Pu2Ga3Bi2Au3 (Immm), (121) surface; ML-r²SCAN; mean in-plane tensile surface stress 1.0 N/m
CuSc2S4 (100) surface (Fd-3m, #227); ML-r²SCAN+rVV10; mean in-plane tensile surface stress 0.1 N/m